Surrogate-model predictions

| Compound | Symmetry | Case | Method | Remark | Result |
|---|---|---|---|---|---|
| monoclinic HfO2 | P21/c | P_Hf-O_i pair | estimated HSE06 | shallow levels aren't counted | energy of the -3/-5 transition below the conduction band bottom 0.12 eV |
| 3C-SiC | - | Bi_C-Cl_C pair | estimated HSE06 | shallow levels aren't counted | (+1/0) level measured from the valence band maximum 2.08 eV |